Estimated by a model fitted to DFT

According to surrogate HSE06, F occupying one O site paired with an extra Ni atom between lattice sites at nearest-neighbour distance in monoclinic HfO2 [P21/c] (remark: shallow levels aren't counted) has a transition level above valence band (+1/0) of 4.98 eV.
According to ML-HSE06, arsenic at an oxygen site paired with titanium substituting for gallium in β-Ga2O3 (remark: shallow levels aren't counted) has a +4/+2 thermodynamic level (from VBM) of 1.36 eV.